# ML estimates for possibly hypothetical materials

compound	functional	remark	Young's modulus [GPa]
amorphous Fe66B17Hf17	ML-r²SCAN	a learned potential made the glass; the modulus is about 15% above a fully relaxed glass's	149
amorphous Si55Hf45 oxide	ML-r²SCAN+rVV10	a learned potential made the glass	85